Machine-learning estimates, not calculations

ML-estimated HSE06 gives an extra Li atom between lattice sites and B at a site normally held by Si side by side in c-Si a binding energy with pair and constituents neutral of 1.48 eV.
ML-predicted HSE06 predicts that the Sn_Mg-Li_i complex in rock-salt MgO has a fixed-charge binding energy for Sn_Mg(-1) + Li_i(+1) → Sn_Mg–Li_i(0) of 0.66 eV.
ML-estimated HSE06 predicts that a vacancy left by a missing Zr atom immediately neighbouring Mg at a site normally held by Zr in monoclinic ZrO2 has a fixed-charge binding energy (q = -2) of 0.6 eV.
estimated HSE06 gives substitutional Te on the O site adjacent to one W atom in place of a host Sr atom in tetragonal SrTiO3 a stabilization energy of the pair in Te_O(+2) + W_Sr(+4) → Te_O–W_Sr(+6) of 0.2 eV.
estimated HSE06 predicts that Sb on Ga's site next to a vacancy of N in wurtzite GaN has an energy released by the reaction Sb_Ga(+2) + v_N(-1) + e⁻ → Sb_Ga–v_N(0) of 2.55 eV.
ML-predicted HSE06 gives P on O's site next to P on O's site in θ-Al2O3 (C2/m) a binding energy for P_O(0) + P_O(0) → P_O–P_O(0) of 2.34 eV.
ML-predicted HSE06 predicts that the first-neighbour pair formed by the O interstitial and the Ga-on-Mo substitution in bulk 2H-MoS2 has an equilibrium binding energy at the valence band's top of 0.34 eV.
surrogate hybrid DFT (HSE06) gives vanadium on the C site paired with F on the C site in 4H-SiC a binding energy (positive if they attract) (Fermi level at mid-gap) of 0.95 eV.
ML-HSE06 predicts that W substituting for Zn and the Sn_Zn substitutional defect side by side in zinc-blende ZnSe has a binding energy (positive if they attract) (between neutral defects) of 0.34 eV.
ML-predicted HSE06 gives an extra Cl atom between lattice sites immediately neighbouring Te substituting for C in cubic diamond (C) a binding energy (positive if they attract) (Fermi level at mid-gap) of 1.6 eV.
ML-estimated HSE06 gives the Ti_In substitutional defect and Hf on the Ga sublattice side by side in In0.5Ga0.5As, with In and Ga in alternate (001) planes (the real alloy is mostly random) a binding energy (attraction positive) for Hf_Ga(+1) + Ti_In(+1) → Hf_Ga–Ti_In(+2) of -0.22 eV.
surrogate HSE06 predicts that a complex of substitutional lithium on the titanium sublattice and lithium at a titanium site in anatase (TiO2) has a binding energy of the neutral pair of 1.22 eV.